Surrogate-model predictions

* Ta<sub>2</sub>AlC(0001)/IrO<sub>2</sub>(100) interface: ML-r2SCAN+rVV10 work per unit area to separate the interface into two free surfaces 5.51 J/m^2
* NbAs<sub>2</sub>(001)/Rh<sub>2</sub>P(111) interface: ML-r2SCAN+rVV10 work per unit area to separate the interface into two free surfaces 2.92 J/m^2
* Fddd TiSi2(001) on P63mc CuI(0001)B: ML-r2SCAN+rVV10 (remark: this method failed a lab check: work of separation) work per unit area to separate the interface into two free surfaces 1.11 J/m^2
* Sb(0001)/Pb(111) interface: ML-r2SCAN+rVV10 work per unit area to separate the interface into two free surfaces 0.54 J/m^2
* Ti(10-10)/PtSe<sub>2</sub>(0001) interface: ML-r2SCAN+rVV10 work per unit area to separate the interface into two free surfaces 2.95 J/m^2
* Zr<sub>5</sub>Te<sub>4</sub>(110)/Pd<sub>2</sub>Ge(10-10) interface: ML-r2SCAN+rVV10 work per unit area to separate the interface into two free surfaces 1.75 J/m^2
* Pd<sub>2</sub>Ge(10-10)/TiAl<sub>3</sub>(101) interface: ML-r2SCAN+rVV10 work per unit area to separate the interface into two free surfaces 3.47 J/m^2
* GaAs(110)/CuGaSe<sub>2</sub>(103) interface: ML-r2SCAN+rVV10 work per unit area to separate the interface into two free surfaces 0.65 J/m^2
* P-421c Pd4Se(100) on Fm-3m K2O(111): ML-r2SCAN+rVV10 (remark: this method failed a lab check: work of separation) work per unit area to separate the interface into two free surfaces 1.13 J/m^2
* P213 ZrOS(100) on F-43m GaAs(100): ML-r2SCAN+rVV10 work per unit area to separate the interface into two free surfaces 2.17 J/m^2
* Im-3m K(100) on P63/mmc Pt2Si3(10-10): ML-r2SCAN+rVV10 work per unit area to separate the interface into two free surfaces 1.24 J/m^2
* ScAs(100)/Hf<sub>2</sub>Ge(112) interface: ML-r2SCAN+rVV10 work per unit area to separate the interface into two free surfaces 1.83 J/m^2
* TaSi<sub>2</sub>(10-11)/NaYS<sub>2</sub>(0001) interface: ML-r2SCAN+rVV10 (remark: this method failed a lab check: work of separation) work per unit area to separate the interface into two free surfaces 0.45 J/m^2
* P6/mmm ScB2(10-11) on P21/m ZrS3(001): ML-r2SCAN+rVV10 (remark: this method failed a lab check: work of separation) work per unit area to separate the interface into two free surfaces 1.83 J/m^2
* Rh(111)/La-terminated La<sub>2</sub>SiO<sub>5</sub>(010) (X1 oxyorthosilicate structure) interface: ML-r2SCAN+rVV10 (remark: this method failed a lab check: a work of adhesion's change between two substrates) reversible work per unit area to separate the interface into two free surfaces 1.2 J/m^2
* Ce(001)/Ti-terminated Ti<sub>2</sub>AlC(0001) (211 MAX structure) interface: ML-r2SCAN+rVV10 (remark: this method has passed no lab check, and failed one on pairs that react) reversible work per unit area to separate the interface into two free surfaces 2.94 J/m^2
* I4/mmm Gd2BiO2(001) on Pm-3m HoTl(111): ML-r2SCAN+rVV10 work per unit area to separate the interface into two free surfaces 2.31 J/m^2
* BaHfN<sub>2</sub>(001)/ScPO<sub>4</sub>(110) interface: ML-r2SCAN+rVV10 work per unit area to separate the interface into two free surfaces 0.64 J/m^2
* cubic Rb2PtCl6(110) covered by hexagonal La(0001): ML-r2SCAN+rVV10 (remark: this method failed a lab check: work of separation) work per unit area to separate the interface into two free surfaces 2.5 J/m^2
* K(110)/BeO(11−20) (wurtzite structure) interface: ML-r2SCAN+rVV10 (remark: this method failed a lab check: a work of adhesion's change between two substrates) reversible work per unit area to separate the interface into two free surfaces 0.4 J/m^2
* Bi(0001)/SiTe<sub>2</sub>(0001) interface: ML-r2SCAN+rVV10 work per unit area to separate the interface into two free surfaces 0.36 J/m^2
* P63/mmc Lu(0001) on P42/mnm MgH2(101): ML-r2SCAN+rVV10 (remark: this method failed a lab check: work of separation) work per unit area to separate the interface into two free surfaces 1.85 J/m^2
* Fd-3m LaPt2(110) on I-42d ZnGeP2(110): ML-r2SCAN+rVV10 (remark: this method failed a lab check: work of separation) work per unit area to separate the interface into two free surfaces 2.28 J/m^2
* Na(110)/C(111) (diamond structure) interface: ML-r2SCAN+rVV10 (remark: this method failed its lab check) reversible work per unit area to separate the interface into two free surfaces 0.88 J/m^2
* Fd-3m YIr2(100) on I-4 Cu2ZnSnS4(001): ML-r2SCAN+rVV10 (remark: this method failed a lab check: work of separation) work per unit area to separate the interface into two free surfaces 3.01 J/m^2
* SrRuO<sub>3</sub>(010)/Pt(110) interface: ML-r2SCAN+rVV10 work per unit area to separate the interface into two free surfaces 2.49 J/m^2
* MoB<sub>2</sub>(10-14)/Pd<sub>7</sub>Se<sub>2</sub>(001) interface: ML-r2SCAN+rVV10 work per unit area to separate the interface into two free surfaces 2.8 J/m^2
* Cr(110)/MoC(11-20) interface: ML-r2SCAN+rVV10 work per unit area to separate the interface into two free surfaces 4.47 J/m^2
* ErMg(100)/SnSb<sub>2</sub>Te<sub>4</sub>(0001) interface: ML-r2SCAN+rVV10 (remark: this method failed a lab check: work of separation) work per unit area to separate the interface into two free surfaces 2.5 J/m^2
* Pm-3m YMg(100) on P4/nmm PrOI(001): ML-r2SCAN+rVV10 (remark: this method failed a lab check: work of separation) work per unit area to separate the interface into two free surfaces 0.51 J/m^2
* Cs(110)/ZrSiSe(001) interface: ML-r2SCAN+rVV10 work per unit area to separate the interface into two free surfaces 0.81 J/m^2
* Fm-3m Cu(100) on P4/mmm NbIr(100): ML-r2SCAN+rVV10 work per unit area to separate the interface into two free surfaces 3.79 J/m^2